## Pd2V5Mo4 intermetallic (C2/m)
ML-r2SCAN meta-GGA results
remark: probably metallic, and in good metals electrons carry most of the heat
κ_min: 1.1 W/m·K

## LaYAg2Sn2 (P3m1)
ML-r2SCAN meta-GGA results
remark: probably metallic, and in good metals electrons carry most of the heat
κ_min: 0.57 W/m·K

## Sc3ZrC3 (scandium zirconium carbide) (I4132)
ML-r2SCAN meta-GGA results
remark: probably metallic, and in good metals electrons carry most of the heat
κ_min: 1.6 W/m·K

## ZrMn2Ga4F16 (I41md)
ML-r²SCAN+rVV10 results
κ_min: 1.0 W/m·K

## La4Ru3Ag (P4/mmm)
ML-r2SCAN meta-GGA results
remark: probably metallic, and in good metals electrons carry most of the heat
κ_min: 0.43 W/m·K

## S11F20N2O3 (P1)
ML-r²SCAN+rVV10 results
κ_min: 0.56 W/m·K

## AuGeS (Pmn21)
ML-r2SCAN meta-GGA results
remark: probably metallic, and in good metals electrons carry most of the heat
κ_min: 0.51 W/m·K

## TiCuP2 (titanium copper phosphide) (P4/nmm)
ML-r2SCAN meta-GGA results
remark: probably metallic, and in good metals electrons carry most of the heat
κ_min: 1.4 W/m·K

## AlTa2GaO8 (aluminum tantalum gallium oxide) (P2/c)
ML-r²SCAN+U results
κ_min: 1.6 W/m·K

## Mg5Nb4GaMo2Au6 (Cmmm)
ML-r2SCAN meta-GGA results
remark: probably metallic, and in good metals electrons carry most of the heat
κ_min: 0.73 W/m·K

## La2RuCu3Zn4 intermetallic (I4/mmm)
ML-r2SCAN meta-GGA results
remark: probably metallic, and in good metals electrons carry most of the heat
κ_min: 0.61 W/m·K

## Ba5TiZn4 (P4/mmm)
ML-r2SCAN meta-GGA results
remark: probably metallic, and in good metals electrons carry most of the heat
κ_min: 0.35 W/m·K

## Sc6Ti4FeRuO20 (P-1)
ML-r²SCAN+U results
κ_min: 1.9 W/m·K

## NaAlO2 (sodium aluminum oxide) (I-42d)
ML-r2SCAN meta-GGA results
κ_min: 1.6 W/m·K

## Sc3CS2 (Immm)
ML-r2SCAN meta-GGA results
remark: probably metallic, and in good metals electrons carry most of the heat
κ_min: 1.6 W/m·K

## LuZnGa3Co4Sn (Pnma)
ML-r2SCAN meta-GGA results
remark: probably metallic, and in good metals electrons carry most of the heat
κ_min: 0.9 W/m·K

## Ag7S (silver sulfide) (Fm-3m)
ML-r2SCAN meta-GGA results
remark: probably metallic, and in good metals electrons carry most of the heat
κ_min: 0.55 W/m·K

## RaSrCoF7 (radium strontium cobalt fluoride) (P2/c)
ML-r²SCAN+U results
κ_min: 0.75 W/m·K

## SrZn3Ga2 intermetallic (C2/m)
ML-r2SCAN meta-GGA results
remark: probably metallic, and in good metals electrons carry most of the heat
κ_min: 0.69 W/m·K

## SrCaTe2 (strontium calcium telluride) (Fm-3m)
ML-r2SCAN meta-GGA results
κ_min: 0.45 W/m·K

## ZnPtS2 (zinc platinum sulfide) (P42/mmc)
ML-r2SCAN meta-GGA results
κ_min: 0.62 W/m·K

## Rb2VCl4F2 (C2/m)
ML-r²SCAN+U+rVV10 results
κ_min: 0.43 W/m·K

## PtIr2InB (platinum iridium indium boride) (P4/mmm)
ML-r2SCAN meta-GGA results
remark: probably metallic, and in good metals electrons carry most of the heat
κ_min: 0.9 W/m·K

## Sr3Ni2Ge4 (C2/m)
ML-r2SCAN meta-GGA results
remark: probably metallic, and in good metals electrons carry most of the heat
κ_min: 0.67 W/m·K

## GeMn2MgO6 (P-1)
ML-r2SCAN meta-GGA results
κ_min: 1.8 W/m·K

## Au8Fe2Ge (gold iron germanide) (C2/m)
ML-r2SCAN meta-GGA results
remark: probably metallic, and in good metals electrons carry most of the heat
κ_min: 0.48 W/m·K

## Tb8V2Ag5Pd4 intermetallic (C2/m)
ML-r2SCAN meta-GGA results
remark: probably metallic, and in good metals electrons carry most of the heat
κ_min: 0.50 W/m·K

## Mo4BN3 (Pm-3m)
ML-r2SCAN meta-GGA results
remark: probably metallic, and in good metals electrons carry most of the heat
κ_min: 1.9 W/m·K

## Nb3Al2Ru (P-4m2)
ML-r2SCAN meta-GGA results
remark: probably metallic, and in good metals electrons carry most of the heat
κ_min: 1.1 W/m·K

## Ca2RhN2 (calcium rhodium nitride) (I4/mmm)
ML-r2SCAN meta-GGA results
remark: probably metallic, and in good metals electrons carry most of the heat
κ_min: 1.1 W/m·K

## V3SeO9 (Cc)
ML-r2SCAN meta-GGA results
κ_min: 0.71 W/m·K

## NaLiB2O2H10 (P-1)
ML-r2SCAN meta-GGA results
κ_min: 1.3 W/m·K